Estimates for ideal, clean interfaces

| Compound | Method | Remark | Result |
|---|---|---|---|
| Gd3GaO6(110) (Cmc21) covered by Pd4S(110) (P-421c) | ML-r2SCAN+rVV10 | this method failed a lab check: work of separation | separation work 1.9 J/m^2 |
| Cmc21 BaMgF4(010) on R3m BaTiO3(11-20) | ML-r2SCAN+rVV10 | - | separation work 0.96 J/m^2 |
| Mg2Ge(110) (Fm-3m) covered by Sn(101) (I41/amd) | ML-r2SCAN+rVV10 | this method failed a lab check: work of separation | separation work 1.14 J/m^2 |
| Ag2SiS3(10-1) (P21/c) covered by AgScO2(0001) (R-3m) | ML-r2SCAN+rVV10 | - | separation work 0.94 J/m^2 |
| P4/mmm MnIr(101) on Pm-3m ZrRh3(100) | ML-r2SCAN+rVV10 | - | separation work 4.66 J/m^2 |
| OsSb2(110) (Pnnm) covered by Ta(110) (Im-3m) | ML-r2SCAN+rVV10 | this method failed a lab check: work of separation | separation work 2.81 J/m^2 |
| BaZrO3(110) (Pm-3m) covered by NbRuSb(110) (F-43m) | ML-r2SCAN+rVV10 | - | separation work 2.14 J/m^2 |
| BaF2(111) (Fm-3m) covered by NbN(100) (Fm-3m) | ML-r2SCAN+rVV10 | this method failed a lab check: work of separation | separation work 0.78 J/m^2 |
| CaGa4O7(110) (C2/c) covered by Si(100) (Fd-3m) | ML-r2SCAN+rVV10 | - | separation work 2.47 J/m^2 |
| ZrAl3(001) (I4/mmm) covered by Y2C3(110) (I-43d) | ML-r2SCAN+rVV10 | - | separation work 2.28 J/m^2 |
| B6O(0001) (R-3m) covered by NdCd(110) (Pm-3m) | ML-r2SCAN+rVV10 | this method failed a lab check: work of separation | separation work 2.86 J/m^2 |
| HgCdTe2(112) (P-4m2) [zincblende (110)] covered by RuO2(110) (P42/mnm) | ML-r2SCAN+rVV10 | this method failed a lab check: work of separation | separation work 0.91 J/m^2 |
| Pnma Pt2Ge3(100) on P63/mmc Mg(0001) | ML-r2SCAN+rVV10 | - | separation work 2.3 J/m^2 |
| Fm-3m LaMg3(110) on R-3m PdCoO2(01-12) | ML-r2SCAN+rVV10 | - | separation work 3.01 J/m^2 |
| YNiSb(100) (F-43m) covered by ZnTe(110) (F-43m) | ML-r2SCAN+rVV10 | - | separation work 0.93 J/m^2 |
| Ni(001) on WSi2(110) (molybdenum disilicide structure) | ML-r2SCAN+rVV10 | this method has passed no lab check, and failed one on pairs that react | ideal work of separation (W_sep) 4.69 J/m^2 |
| WC(10-11) (P-6m2) covered by NbO(100) (Pm-3m) | ML-r2SCAN+rVV10 | - | separation work 4.44 J/m^2 |
| Xe(110) (Fm-3m) covered by TiSi2(001) (Fddd) | ML-r2SCAN+rVV10 | this method failed a lab check: work of separation | separation work 0.25 J/m^2 |
| ZnCN2(110) (I-42d) covered by Mo(110) (Im-3m) | ML-r2SCAN+rVV10 | this method failed a lab check: work of separation | separation work 1.54 J/m^2 |
| ZrB12(100) (Fm-3m) covered by Nb5Si3(100) (I4/mcm) | ML-r2SCAN+rVV10 | - | separation work 4.84 J/m^2 |
| P-3m1 Ta2C(10-10) on P3121 IrGe4(10-11) | ML-r2SCAN+rVV10 | - | separation work 3.74 J/m^2 |
| CuI(100) (F-43m) covered by Al(111) (Fm-3m) | ML-r2SCAN+rVV10 | this method failed a lab check: work of separation | separation work 0.72 J/m^2 |
| Cs2O(10-14) (R-3m) covered by CaCN2(01-12) (R-3m) | ML-r2SCAN+rVV10 | - | separation work 0.56 J/m^2 |
| Rh(001) on ZrC(001) (rock salt structure) | ML-r2SCAN+rVV10 | this method has passed no lab check, and failed one on pairs that react | ideal work of separation (W_sep) 3.72 J/m^2 |